ML-r²SCAN+rVV10 gives the Ga2MgTe4(001) surface (space group No. 121) (from the bulk band edges) an E_vac − E_VBM of 5.4 eV. ML-r2SCAN predicts that the Sr–Si exchange defect in Ga5Sr5Si (space group No. 187) (charge: 0) has a site-exchange energy for two neighboring atoms of 3.4 eV.